ML estimates:

Calculations on monoclinic Cu₂(PO₄)F (No. 15) with ML-r2SCAN+U yield a rigidity modulus of 51 GPa.

Calculations on tetragonal AgYOS (No. 129) with ML-r2SCAN+rVV10 yield a rigidity modulus of 39.1 GPa.

Calculations on rhombohedral EuCu₄P₂ (No. 166) with ML-r2SCAN yield a rigidity modulus of 38.2 GPa.

With ML-r2SCAN+rVV10, we obtain for monoclinic Zr₈C₂N (No. 12) a rigidity modulus of 64 GPa.

With ML-r2SCAN, we obtain for V2Ni6Rh (C2/m) a rigidity modulus of 99 GPa.

With ML-r2SCAN, we obtain for orthorhombic WOs₃Mg₂ (No. 65) a rigidity modulus of 112 GPa.

With ML-r2SCAN, we obtain for rhombohedral Ga₇N₆ (No. 160) a rigidity modulus of 92 GPa.

With ML-r2SCAN, we obtain for W8MnAl (Cmmm) a rigidity modulus of 130 GPa.